{"compound": "YBi₃Sb₂Se₉", "space_group": "R3m", "system": "evaluated at temperature T = 300 K", "method": "ML-r2SCAN+rVV10", "volumetric heat capacity at constant volume [MJ/(m³ K)]": 1.39}
{"compound": "Ca₄Se₃S", "space_group": "Pmmm", "method": "ML-r2SCAN+rVV10 shifted to the HSE06 gap", "theoretical maximum power conversion efficiency of a 0.5 μm thick solar cell from direct absorption [%]": 0.4}
{"compound": "VMoWC", "space_group": "P3̄m1", "method": "ML-r2SCAN", "reflectance at a wavelength of 650 nm [%]": 57.5}
{"compound": "Ca₂MnSe₂S₂", "space_group": "P2/m", "method": "ML-r2SCAN", "phonon band centre [cm^-1]": 176}